Estimated by a model fitted to DFT

AlN (aluminum nitride), substitutional potassium on the aluminum site complexed with substitutional yttrium on the aluminum site (KAl–YAl); ML-estimated HSE06 hybrid DFT (remark: shallow levels aren't counted); transition level above valence band (0/-1) 1.71 eV
GaP (gallium(III) phosphide), substitutional nickel on the gallium site complexed with substitutional titanium on the gallium site (NiGa–TiGa); estimated HSE06 hybrid DFT (remark: shallow levels aren't counted); transition level above valence band (0/-1) 1.28 eV
α-Al2O3 (R-3c), Si on O's site next to Ti on Al's site; ML-estimated HSE06 hybrid DFT (remark: shallow levels aren't counted); transition level above valence band (-1/-2) 6.09 eV
beta-silicon nitride, substitutional hafnium on the silicon site complexed with substitutional tin on the silicon site (HfSi–SnSi); ML-predicted HSE06 hybrid DFT (remark: shallow levels aren't counted); transition level above valence band (0/-2) 3.99 eV
monoclinic hafnium dioxide, substitutional molybdenum on the hafnium site complexed with substitutional strontium on the hafnium site (MoHf–SrHf); surrogate HSE06 hybrid DFT (remark: shallow levels aren't counted); transition level above valence band (0/-1) 3.09 eV
4H-silicon carbide, substitutional aluminum on the silicon site complexed with substitutional fluorine on the carbon site (AlSi–FC); ML-HSE06 hybrid DFT (remark: shallow levels aren't counted); transition level above valence band (+2/0) 1.56 eV
cubic calcium fluoride, substitutional cadmium on the calcium site complexed with the nickel interstitial (Cd_Ca–Ni_i); ML-HSE06 hybrid DFT (remark: shallow levels aren't counted); transition level above valence band (0/-2) 8.31 eV
beta-Ga2O3 (C2/m), Ti on Ga's site next to interstitial vanadium (V, which isn't a vacancy); estimated HSE06 hybrid DFT (remark: shallow levels aren't counted); transition level above valence band (+4/+3) 1.63 eV
InGaZnO4 (IGZO) (P2/m), substitutional arsenic on the zinc site complexed with substitutional lanthanum on the gallium site (AsZn–LaGa), ordered alloy structure; surrogate HSE06 hybrid DFT (remark: shallow levels aren't counted); transition level above valence band (+3/+2) 1.71 eV
Si (silicon), substitutional palladium impurity complexed with the iron interstitial (Pd_Si–Fe_i); surrogate HSE06 hybrid DFT (remark: shallow levels aren't counted); transition level above valence band (0/-1) 0.95 eV
h-boron nitride (P63/mmc), boron on the nitrogen site complexed with substitutional calcium on the boron site (BN–CaB); ML-HSE06 hybrid DFT (remark: shallow levels aren't counted); transition level above valence band (+3/+2) 0.6 eV
monoclinic zirconium oxide (P21/c), substitutional indium on the zirconium site complexed with substitutional magnesium on the zirconium site (InZr–MgZr); estimated HSE06 hybrid DFT (remark: shallow levels aren't counted); transition level above valence band (+2/+1) 0.27 eV
α-quartz SiO2 (P3221), Ca on Si's site next to interstitial Na; surrogate HSE06 hybrid DFT (remark: shallow levels aren't counted); transition level above valence band (0/-1) 2.22 eV
tetragonal germanium oxide, substitutional barium on the germanium site complexed with substitutional carbon on the oxygen site (BaGe–CO); ML-estimated HSE06 hybrid DFT (remark: shallow levels aren't counted); transition level above valence band (0/-2) 3.25 eV
HfZrO4 (Pc), Y on Zr's site next to Zr on O's site, an ordered alloy; ML-estimated HSE06 hybrid DFT (remark: shallow levels aren't counted); transition level above valence band (+3/+1) 3.32 eV
2H-tungsten disulphide, substitutional tin on the tungsten site complexed with substitutional tantalum on the tungsten site (SnW–TaW); estimated HSE06 hybrid DFT (remark: shallow levels aren't counted); transition level above valence band (-2/-3) 1.07 eV